Estimates for ideal, clean interfaces

K3P (10-10) with a Rh (111) overlayer | surrogate r2SCAN+rVV10 (remark: this method failed a lab check: work of separation) | work of separation W_sep 0.76 J/m^2
KI (110) with a CoB (001) overlayer | surrogate r2SCAN+rVV10 (remark: this method failed a lab check: work of separation) | work of separation W_sep 0.71 J/m^2
ScSb (100) with a V8N (110) overlayer | surrogate r2SCAN+rVV10 | work of separation W_sep 2.81 J/m^2
La(001) on VSi-ended V3Si(001) (A15 structure) | surrogate r2SCAN+rVV10 (remark: this method has passed no lab check, and failed one on pairs that react) | work of separation W_sep 2.89 J/m^2
Ce (111) coating on NbN (001) (rock salt type) | surrogate r2SCAN+rVV10 (remark: this method has passed no lab check, and failed one on pairs that react) | work of separation W_sep 2.56 J/m^2
LiZn (100) with a TiRu (100) overlayer | surrogate r2SCAN+rVV10 | work of separation W_sep 3.82 J/m^2
TiAlN2 (001) [rock salt (100)] with a CoB (110) overlayer | surrogate r2SCAN+rVV10 | work of separation W_sep 3.31 J/m^2
TlBiS2 (10-14) with a Ta2Se (001) overlayer | surrogate r2SCAN+rVV10 (remark: this method failed a lab check: work of separation) | work of separation W_sep 0.38 J/m^2
KBiS2 (11-20) with a Pt2Ge3 (100) overlayer | surrogate r2SCAN+rVV10 (remark: this method failed a lab check: work of separation) | work of separation W_sep 1.16 J/m^2
SrGd2O4 (100) with a Rh (111) overlayer | surrogate r2SCAN+rVV10 (remark: this method failed a lab check: work of separation) | work of separation W_sep 0.98 J/m^2
BaNb4O6 (100) with a TaRu (110) overlayer | surrogate r2SCAN+rVV10 | work of separation W_sep 3.8 J/m^2
FePt (101) with a La2BiO2 (103) overlayer | surrogate r2SCAN+rVV10 | work of separation W_sep 1.61 J/m^2
TaSi2 (0001) with a PrHg (111) overlayer | surrogate r2SCAN+rVV10 | work of separation W_sep 2.46 J/m^2
Ti5Se4 (110) with a Zr3Al3C5 (0001) overlayer | surrogate r2SCAN+rVV10 | work of separation W_sep 1.19 J/m^2
PtCoO2 (0001) with a V3Si (111) overlayer | surrogate r2SCAN+rVV10 | work of separation W_sep 6.17 J/m^2
PbBr2 (100) with a Cd (0001) overlayer | surrogate r2SCAN+rVV10 (remark: this method failed a lab check: work of separation) | work of separation W_sep 0.21 J/m^2